# Estimates from a network trained on simulations for possibly hypothetical materials (not calculations)

| compound | space group | case | theory | remark | result |
|---|---|---|---|---|---|
| monolayer MoSi$_2$N$_4$/V(100) | - | - | ML-r2SCAN+rVV10 with HSE06 band edges | this method failed a lab check | Schottky barrier height for electrons 0.03 eV |
| GeSe$_2$ | Fdd2 | Sb at the Ge position | ML-hybrid DFT (HSE06) | further charges may be stable | (0/-) defect level above the top of the valence band 1.52 eV |
| Ti$_3$Zr deposited on amorphous ZrO$_2$, interfacial oxygen 2 nm⁻² | - | - | ML-DFT (r2SCAN) | a learned potential made the glass | unrelaxed interfacial separation energy per unit area 4.48 J m-2 |
| Hf2Pd on GaAs(110) | - | - | ML-r2SCAN with HSE06 band edges | this method failed a lab check | Schottky barrier height for electrons 0.43 eV |
| ZnHo$_3$ | P6$_3$/mmc | Ho diffusion via vacancies, path: the easiest | ML-r2SCAN on a learned potential's paths | - | diffusion barrier 0.54 eV |
| two-layer Li$_2$WSe$_4$ slab | - | - | ML-r2SCAN+rVV10 | this method failed a lab check | work of separation 0.205 J m-2 |
| Cu$_4$BaSi | P$\bar{6}$m2 | - | ML-DFT (r2SCAN) | - | ΔH$_f$ -0.07 eV/atom |
| In$_6$Zn$_{18}$Al$_3$Ac$_2$As$_{11}$S$_{20}$ | P2$_1$ | - | ML-DFT (r2SCAN) | - | ΔH$_f$ -0.85 eV/atom |
| monolayer phosphorene on Pd(111) | - | - | ML-r2SCAN+rVV10 with HSE06 band edges | this method failed a lab check | Schottky barrier height for electrons 0.50 eV |
| CsOH | Pnma | N on O's site | ML-r2SCAN with HSE06 band edges | further charges may be stable | (0/-) defect level above the top of the valence band 3.48 eV |
| tetragonal PbTiO$_3$(210) on tetragonal Pb$_2$ZrTiO$_6$(110) [perovskite (100)] | - | - | ML-r2SCAN+rVV10 with HSE06 band edges | - | valence-band offset (PbTiO$_3$ minus Pb$_2$ZrTiO$_6$) 0.35 eV |
| ZrS$_2$ | P$\bar{3}$m1 | H at an interstitial site | ML-r2SCAN+rVV10 with HSE06 band edges | further charges may be stable | (+/0) defect level above the top of the valence band 1.67 eV |